Estimated by a model fitted to DFT

Q: What does ML-predicted r²SCAN+rVV10 give for the YAg (110)/HfO2 (010) (Pbca) interface (remark: this method failed a lab check: work of separation)?
A: The interface separation energy is 1.8 J/m^2.

Task: estimate the ML-predicted r²SCAN+rVV10 result for the Pd3B (001)/NbRh3 (100) interface.
Answer: interface separation energy 4 J/m^2

Task: estimate the ML-predicted r²SCAN+rVV10 result for P-43m Cu3TaS4(110) on I41/a SrMoO4(001).
Answer: interface separation energy 0.5 J/m^2

Q: What does ML-predicted r²SCAN+rVV10 give for the PdAs2 (111)/LaCu2 (0001) interface?
A: The interface separation energy is 3.1 J/m^2.

Q: What does ML-predicted r²SCAN+rVV10 give for the Cu2SnS3 (010)/RbCaF3 (110) interface?
A: The interface separation energy is 0.8 J/m^2.

Task: estimate the ML-predicted r²SCAN+rVV10 result for the TaC (100)/SiTe2 (0001) interface.
Answer: interface separation energy 1.1 J/m^2

Q: What does ML-predicted r²SCAN+rVV10 give for the InTe (100)/PdS (101) interface (remark: this method failed a lab check: work of separation)?
A: The interface separation energy is 1 J/m^2.

Task: estimate the ML-predicted r²SCAN+rVV10 result for the Y2C3 (100)/FeRh (100) interface.
Answer: interface separation energy 2.6 J/m^2